## RuP₃ (P-1), C substitutional on P (C_P)
ML-r2SCAN with HSE06 band edges results
remark: further charges may be stable
acceptor ionization energy (0/−): 0.44 eV

## Ag2ZnGeTe4 (I-4), Zn vacancy
ML-HSE results
remark: further charges may be stable
acceptor ionization energy (0/−): 0.11 eV

## ScVO₄ (Cmcm), Zn substitutional on Sc (Zn_Sc)
ML-r2SCAN with HSE06 band edges results
remark: further charges may be stable
acceptor ionization energy (0/−): 1.15 eV

## CaMg(AsO₄)Br (C2/c), O antisite on the Br site (O_Br)
ML-r2SCAN with HSE06 band edges results
remark: further charges may be stable
acceptor ionization energy (0/−): 2.15 eV